Estimated by a model fitted to DFT

Si substituting for As paired with a Be atom at an interstitial site in zinc-blende GaAs was studied in ML-estimated HSE06, where its equilibrium binding energy at the conduction band's bottom equals 0.33 eV. A vacant O site beside As at an O site in beta-Ga2O3 (C2/m) was studied in ML-predicted HSE06, where its binding energy of the complex formed via As_O(-1) + v_O(+2) → As_O–v_O(+1) equals 1.81 eV. A complex of the Y_Ga substitutional defect and a single Fe interstitial at nearest-neighbour separation in zinc-blende GaSb (F-43m) was studied in surrogate HSE06, where its pair binding energy at total charge 0 equals 0.15 eV. Ag on Si's site next to F on O's site in α-quartz SiO2 (P3221) was studied in ML-estimated HSE06, where its charge-conserving binding energy for Ag_Si(0) + F_O(+1) → Ag_Si–F_O(+1) equals 2.06 eV. Within ML-HSE06, the Ca_Ga-Ge_Ga complex in wurtzite GaN is found to have a binding energy when E_F lies at the valence band's top of 0.23 eV. The C_N-Zr_Si complex in β-Si3N4 was studied in ML-HSE06, where its energy released by the reaction C_N(-1) + Zr_Si(-1) → C_N–Zr_Si(-2) equals -1.01 eV. Substitutional silver on the zirconium sublattice paired with fluorine replacing an oxygen atom in monoclinic ZrO2 was studied in ML-predicted HSE06, where its pair binding energy (Ag_Zr(+1) + F_O(+1) → Ag_Zr–F_O(+2)) equals 0.17 eV. Within estimated HSE06, aluminum substituting for hafnium paired with a Na_Hf substitution in monoclinic HfO2 is found to have a binding energy (positive if they attract) (Al_Hf(-1) + Na_Hf(-1) → Al_Hf–Na_Hf(-2)) of 1.06 eV. Within surrogate HSE06, the Ga_P-V_In pair in zinc-blende InP is found to have an association energy for Ga_P(+2) + v_In(0) + h⁺ → Ga_P–v_In(+3) of 3.63 eV. Within ML-predicted HSE06, Zr replacing a Si atom paired with a H atom at an interstitial site in sinoite (Si2N2O) is found to have a binding energy (positive if they attract) (Zr_Si(0) + H_i(+1) → Zr_Si–H_i(+1)) of 0.51 eV. A complex of arsenic replacing a silicon atom and a Bi_Ge substitution in SiGe, ordered as zinc blende (the real alloy is random) was studied in surrogate HSE06, where its binding energy (positive if they attract) (As_Si(+1) + Bi_Ge(+1) + 2 e⁻ → As_Si–Bi_Ge(0)) equals 0.37 eV. Within ML-estimated HSE06, Ag on Si's site next to interstitial K in silicon is found to have a binding energy in the neutral charge state of 1.19 eV. Within ML-predicted HSE06, the nearest-neighbour configuration of one I atom in place of a host O atom and the Si-on-Sn substitution in rutile SnO2 (P42/mnm) is found to have a binding energy with the Fermi level at mid-gap of 0.78 eV. A complex of Ga at a B site and a Co_i interstitial in h-BN was studied in surrogate HSE06, where its neutral binding energy equals 1.96 eV. Ti on the Ge site paired with a F_i interstitial in quartz-type GeO2 was studied in ML-HSE06, where its Fermi-level-dependent binding energy at the conduction band's bottom equals 0.44 eV. Within ML-HSE06, one Cr atom in an interstitial position as a nearest neighbour of the In_Si substitutional defect in 3C-SiC is found to have a binding energy (positive if they attract) (Fermi level at the valence band's top) of 1.26 eV. A magnesium atom occupying a zinc site beside barium replacing a zinc atom in wurtzite ZnO (P63mc) was studied in ML-HSE06, where its energy gain upon Ba_Zn(0) + Mg_Zn(0) → Ba_Zn–Mg_Zn(0) equals 0.02 eV. Within ML-estimated HSE06, the B_Cu-Li_i complex in cuprite Cu2O is found to have a binding energy (Fermi level at mid-gap) of 0.16 eV. Na at an interstitial site in the first coordination shell of one C atom in place of a host Zn atom in zinc-blende ZnS was studied in surrogate HSE06, where its binding energy for C_Zn(-2) + Na_i(+1) → C_Zn–Na_i(-1) equals 1.62 eV. The nearest-neighbour pair of a single Cl atom replacing S and C occupying one Mo site in 2H-MoS2 was studied in ML-HSE06, where its binding energy of the -1 complex equals 1.46 eV. The As_N-Cr_i complex in wurtzite AlN (P63mc) was studied in estimated HSE06, where its binding energy (positive if they attract) (As_N(0) + Cr_i(+2) → As_N–Cr_i(+2)) equals 0.7 eV. Arsenic in place of one indium atom next to germanium substituting for indium in bixbyite In2O3 was studied in surrogate HSE06, where its binding energy of the +3 complex equals -0.34 eV. The Be_Al-Nb_Al pair in α-Al2O3 was studied in estimated HSE06, where its binding energy of the complex formed via Be_Al(-1) + Nb_Al(+2) → Be_Al–Nb_Al(+1) equals 1.28 eV. Ga on W's site next to P on Se's site in bulk 2H-WSe2 was studied in surrogate HSE06, where its binding energy for all-neutral constituents equals 0.74 eV.